According to ML-r²SCAN shifted to the HSE06 gap, Y3AgSiO7 (P63) has a refractive index at 589 nm (along c) of 2.00. At the ML-r²SCAN shifted to the HSE06 gap level, SrTiF6 (Cmme, No. 67) shows a refractive index at 589 nm (along c) of 1.59. According to ML-r²SCAN shifted to the HSE06 gap, Ca2ZrSnO6 (R3, No. 146) has a refractive index at 589 nm (along c) of 1.93. According to ML-r²SCAN shifted to the HSE06 gap, AlIO4 (I4_1/a, No. 88) has a refractive index at 589 nm (along c) of 2.11. According to ML-r²SCAN shifted to the HSE06 gap, Ga3ZrO6 (Pnnm, No. 58) has a refractive index at 589 nm (along c) of 2.05. According to ML-r²SCAN+U shifted to the HSE06 gap, BaMg3GaF11 (P-3m1, No. 164) has a refractive index at 589 nm (along c) of 1.42. According to ML-r²SCAN+rVV10 shifted to the HSE06 gap, CuC6O4N8H4 (P-1) has a refractive index at 589 nm (along c) of 1.78. According to ML-r²SCAN shifted to the HSE06 gap + spin-orbit coupling, LaNb2BiO8 (P-3m1, No. 164) has a refractive index at 589 nm (along c) of 2.08.